Estimates from a network trained on simulations for materials that may not exist

Cu3SnBi3WSe8 (space group F-43m) (at 300 K) was studied in ML-r2SCAN, where its lattice contribution to thermal conductivity in the isotopically pure limit equals 0.73 W/mK.
Within ML-r2SCAN+rVV10 with HSE06 band edges, monolayer MoTe2 on Pd(110) (remark: this method failed a lab check) is found to have a Schottky barrier to the conduction band of 0.85 eV.
Within ML-r2SCAN, Ca2Ni2P (space group C2/c, monoclinic) is found to have a formation energy from the elements of -0.62 eV per atom.
Within ML-r2SCAN, Ti in Mo at 750 K is found to have a GB segregation free energy of -0.10 eV.